Estimates, from a fitted model

Columns: ML-estimated elastic constant c12 [GPa]; ML-estimated volume per atom V₀ [Å³ per atom]; ML-estimated formation enthalpy [eV/atom]; ML-estimated bulk modulus [gigapascals]
Si$_{0.9975}$B$_{0.0025}$ | 63, 20.0, -0.06, 97
Cu0.22Pd0.78 | 166, 14.18, -0.06, 179
InSI | 12.3, 31.8, -0.67, 18.8
Fe$_{0.6}$V$_{1.4}$O$_{3}$ (iron vanadium oxide) | 136, 10.62, -2.32, 157
Co$_{2.83}$Cr$_{0.17}$O$_{4}$ (cobalt chromium oxide) | 148, 9.72, -1.41, 191
CrPb$_{2}$ intermetallic | 33.3, 23.3, 0.12, 47.9
Ir$_{0.95}$Ba$_{0.05}$ intermetallic | 207, 15.25, 0.01, 307
CCe | 51, 18.91, -0.47, 88
LuFe$_{2}$Si$_{2}$C (No. 139) | 120, 13.00, -0.49, 167
SeF$_{6}$ | 3.35, 14.77, -1.62, 6.9
NaInF$_{4}$ (sodium indium fluoride) | 41.3, 12.60, -2.87, 63
La$_{3}$NdMoO$_{9}$ (lanthanum neodymium molybdenum oxide) | 83, 14.89, -3.35, 111
KPbF$_{3}$ (potassium lead fluoride) | 19.7, 19.56, -2.57, 33.3
Hf$_{0.52}$Zr$_{0.48}$C$_{0.91}$ (hafnium zirconium carbide) | 107, 13.04, -1.09, 229
Al$_{0.8}$Co$_{6.1304}$Te$_{0.1896}$W$_{0.88}$ | 158, 11.78, -0.11, 208
Na$_{0.7275}$Ag$_{0.0225}$CoO$_{2}$ (sodium silver cobalt oxide) | 76, 10.72, -1.47, 97